Crystal & Method & Remark & Formation energy per atom [eV/atom] \\
\hline
a-Si-Ge-Al-O (cation ratio Si:Ge:Al = 86:11:3) & ML-r2SCAN+rVV10 & a learned potential made the glass & -2.83 \\
amorphous As16Al20Y39S25 & ML-r2SCAN+rVV10 & a learned potential made the glass & -1.43 \\
Mo-Al amorphous alloy (19 at.% Al, balance Mo) & ML-DFT-r2SCAN & a learned potential made the glass & 0.17 \\
a-Mo-Zr-N (20 at.% Zr and 3 at.% N, balance Mo) & ML-DFT-r2SCAN & a learned potential made the glass & 0.19 \\